Ba₃V₂Se₈ (barium vanadium selenide) in I4/mcm
functional: ML-r2SCAN+rVV10
valence-band hole effective mass: 0.75 m0

a-Ge₃₅Sb₁₈Te₄₇ (at.%)
functional: ML-r2SCAN+D3
remark: a learned potential made the glass
energy of formation: 0.04 eV per atom

Th3Ni in Cmcm, (130) surface
functional: an ML model of the study of adsorption in HSE06 (starting from r2SCAN+rVV10's structures)
E_ads(H) from HSE06: -0.96 eV

Ac₃ScO₆ (actinium scandium oxide) in Ia-3, (111) slab
functional: ML-r²SCAN
ionization potential (IP): 4.52 eV

HfRhGa4 in F-43m, (100) surface
functional: ML-r²SCAN
surface energy per unit area: 1.07 J/m2

beryllium tungstate (112) in I4₁/amd, from the bulk band edges
functional: ML-r²SCAN
ionization potential (IP): 8.06 eV

Zr-Ti-Ir compound ZrTi₅Ir₆ in Immm, (011) slab
functional: ML-RPBE
ΔE_H (RPBE): -0.59 eV

C₈H₂₀N₂O₂Sn in Aea2, oxygen vacancy (Vac_O) diffusion, ion charge: -2, path: the easiest
functional: ML-r2SCAN on a learned potential's paths
E_mig: 1.07 eV